Estimates for ideal, clean interfaces

We ran estimated r²SCAN+rVV10 on Pmmn Cu3Al(021) on Fm-3m AgBr(111) (remark: this method failed a lab check: work of separation) and found that its work of separation is 1.16 J/m^2.
When C2/m In2Si2O7(010) on R-3m KNdS2(0001) is calculated with estimated r²SCAN+rVV10, the work of separation is 0.76 J/m^2.
When a film of HoRh(110) on Zr$_{5}$Al$_{3}$C(10$\bar{1}$0) is calculated with estimated r²SCAN+rVV10, the work of separation is 3.08 J/m^2.
When a film of monoclinic ZrO$_{2}$(110) on BeS(110) is calculated with estimated r²SCAN+rVV10, the work of separation is 0.81 J/m^2.
We ran estimated r²SCAN+rVV10 on a film of FeRh(100) on Ta(111) and found that its work of separation is 4.76 J/m^2.
We ran estimated r²SCAN+rVV10 on AgMg(110) on Ta3N5(011) (pseudobrookite structure) (remark: this method failed its lab check) and found that its work of separation is 1.13 J/m^2.
When a film of Ca$_{2}$AsI(0001) on hexagonal BN(0001) is calculated with estimated r²SCAN+rVV10, the work of separation is 0.2 J/m^2.
We ran estimated r²SCAN+rVV10 on R-3m Sb(0001) on I41md NbP(103) and found that its work of separation is 0.87 J/m^2.
We ran estimated r²SCAN+rVV10 on HfSi$_{2}$(111) covered by CuAu(101) (remark: this method has passed no lab check, and failed one on pairs that react) and found that its work of separation is 2.51 J/m^2.
When Pnma CaTiO3(010) on I-4 Cu2ZnSnS4(001) is calculated with estimated r²SCAN+rVV10, the work of separation is 1.18 J/m^2.
When P42/mnm TiO2(100) on P-3m1 MgI2(0001) is calculated with estimated r²SCAN+rVV10, the work of separation is 0.21 J/m^2.
When a film of Ca$_{4}$As$_{2}$O(001) on RuTe$_{2}$(100) is calculated with estimated r²SCAN+rVV10, the work of separation is 0.61 J/m^2.